Rough figures, taken from calculations and perturbed at random

We ran approximate HSE06 hybrid DFT on the Zn_{Al}–C_{N} pair in w-aluminum nitride (remark: C_N–Zn_Al(+3) has rearranged away from the named sites) and found that its transition level below conduction band (+3/0) is 4.05 eV.
When the Mg_{Ga}–As_{Ga} pair in zinc-blende gallium arsenide is calculated with approximate HSE06 hybrid DFT, the transition level below conduction band (0/-1) is 0.06 eV.
We ran approximate HSE06 hybrid DFT on N on O's site next to Y on Ti's site in anatase TiO2 in I41/amd and found that its transition level below conduction band (+1/-2) is 1.31 eV.
We ran approximate HSE06 hybrid DFT on the Hᵢ–C_{O} pair in monoclinic gallium oxide and found that its transition level below conduction band (+3/+1) is 1.83 eV.
When the Si_{Al}–La_{Al} pair in α-alumina is calculated with approximate HSE06 hybrid DFT, the transition level below conduction band (+3/+2) is 7.76 eV.
When the Ta_{Hf}–N_{O} pair in HfO₂ (hafnium oxide) in Pca2₁, No. 29 is calculated with approximate HSE06 hybrid DFT (remark: the host may rearrange around N_O–Ta_Hf(+6); N_O–Ta_Hf(+6) may not be converged), the transition level below conduction band (+6/+4) is 4.99 eV.
We ran approximate HSE06 hybrid DFT on Zr on La's site next to a vacancy of La in hexagonal La2O3 in P-3m1 (remark: the host may rearrange around Zr_La–v_La(-4); Zr_La–v_La(-4) may not be converged) and found that its transition level below conduction band (-3/-4) is 0.57 eV.
We ran approximate HSE06 hybrid DFT on Sc on Zr's site next to Ta on Zr's site in monoclinic ZrO2 in P21/c and found that its transition level below conduction band (+2/+1) is 5.49 eV.
We ran approximate HSE06 hybrid DFT on the W_{In}–C_{O} pair in bixbyite indium oxide (remark: C_O–W_In(+5) has rearranged away from the named sites; the host may rearrange around C_O–W_In(+5); C_O–W_In(+5) may not be converged; a level of C_O–W_In may be missing) and found that its transition level below conduction band (+5/+3) is 1.32 eV.